## Ag1 La1 Si1 (P-62m, #189)
ML-r2SCAN results
formation energy: -0.58 eV per atom

## Al5 Hf4 Ni3 Ru5 (P4/mmm, #123)
ML-r2SCAN results
formation energy: -0.77 eV per atom

## Sr6Ga10Mo3Pt3Rh6 (R-3m)
ML-r2SCAN results
formation energy: -0.63 eV per atom

## Co2 La8 Sr1 (C2/m, #12)
ML-r2SCAN results
formation energy: 0.04 eV per atom